Estimates for ideal, clean interfaces

According to ML-predicted r2SCAN+rVV10, R$\bar{3}$m CuCrO$_{2}$(1$\bar{1}$02) covered by P$\bar{3}$m1 TiSe$_{2}$(0001) (remark: this method failed a lab check: work of separation) has a work of separation (WoS) of 0.56 J m-2.
At the ML-predicted r2SCAN+rVV10 level, P$\bar{4}$3m Cu$_{3}$VSe$_{4}$(100) covered by Fd$\bar{3}$m MgCu$_{2}$(100) (remark: this method failed a lab check: work of separation) shows a work of separation (WoS) of 1.2 J m-2.
At the ML-predicted r2SCAN+rVV10 level, P6$_{3}$/mmc V$_{2}$GaC(0001) covered by P4$_{2}$/mnm CoGa$_{3}$(111) shows a work of separation (WoS) of 4.13 J m-2.
At the ML-predicted r2SCAN+rVV10 level, Pnma YF$_{3}$(010) covered by P$\bar{4}$3m Cu$_{3}$NbS$_{4}$(110) shows a work of separation (WoS) of 0.45 J m-2.
At the ML-predicted r2SCAN+rVV10 level, R$\bar{3}$c IrF$_{3}$(10$\bar{1}$1) covered by Fm$\bar{3}$m TiC(100) (remark: this method failed a lab check: work of separation) shows a work of separation (WoS) of 2.25 J m-2.
According to ML-predicted r2SCAN+rVV10, Pnma NdRhO$_{3}$(001) covered by Fm$\bar{3}$m Co$_{2}$MnSi(110) (remark: this method failed a lab check: work of separation) has a work of separation (WoS) of 2.87 J m-2.
At the ML-predicted r2SCAN+rVV10 level, Fm$\bar{3}$m Ac(110) covered by Pm$\bar{3}$m YPt$_{3}$(111) shows a work of separation (WoS) of 2.84 J m-2.
According to ML-predicted r2SCAN+rVV10, Fm-3m La(111) on P63/mmc Ta2AlC(0001) has a work of separation (WoS) of 3.38 J m-2.